Formula & Functional & Remark & Separation energy per unit area [J/m2] \\
\hline
SbPO$_{3}$ (2L) & ML-r2SCAN+rVV10 & this method failed a lab check & 0.316 \\